{"compound": "amorphous S60La40 oxide", "method": "ML-DFT (r2SCAN)", "remark": "a learned potential made the glass", "per-atom formation energy [eV atom⁻¹]": -2.74}
{"compound": "amorphous Ga16Si5S66Se13", "method": "ML-r²SCAN+D3", "remark": "a learned potential made the glass", "per-atom formation energy [eV atom⁻¹]": -0.26}
{"compound": "a-GaGeAsTe (atomic ratio Ga:Ge:As:Te = 9:24:50:17)", "method": "ML-r²SCAN+D3", "remark": "a learned potential made the glass", "per-atom formation energy [eV atom⁻¹]": -0.02}
{"compound": "a-Si–Ta–La–O (22.2 at.% Si, 8.7 at.% Ta, 1.3 at.% La and 67.9 at.% O)", "method": "ML-DFT (r2SCAN)", "remark": "a learned potential made the glass", "per-atom formation energy [eV atom⁻¹]": -2.96}